Properties predicted by machine learning

compound & symmetry & method & hyperbolic bandwidth [eV] \\
\hline
Mg$_2$Pt$_9$Y & P4/mmm, tetragonal & ML-r2SCAN meta-GGA & 0.000 \\
Ag$_6$Zn$_3$Al & P2$_1$/m, monoclinic & ML-r2SCAN meta-GGA & 0.000 \\